Values estimated by a neural network for known or invented materials:

[ML-r²SCAN+rVV10] bismuth oxybromide monolayer supported on gold(110): unrelaxed work of separation W_sep = 0.45 J/m2
[ML-r²SCAN+rVV10] platinum ditelluride monolayer supported on iridium ditelluride: unrelaxed work of separation W_sep = 0.53 J/m2
[ML-r²SCAN+rVV10] monolayer MoSi2N4 on TiTe2: unrelaxed work of separation W_sep = 0.28 J/m2
[ML-r²SCAN+rVV10] hafnium diselenide monolayer supported on titanium nitride (100): unrelaxed work of separation W_sep = 0.90 J/m2
[ML-r²SCAN+rVV10] monolayer ZrS2 on Pd(111): unrelaxed work of separation W_sep = 1.60 J/m2
[ML-r²SCAN+rVV10] h-BN monolayer supported on silver(111): unrelaxed work of separation W_sep = 0.41 J/m2
[ML-r²SCAN+rVV10] monolayer WSe2 on W(110): unrelaxed work of separation W_sep = 1.26 J/m2
[ML-r²SCAN+rVV10] monolayer ZrS3 on ZrN(100): unrelaxed work of separation W_sep = 2.98 J/m2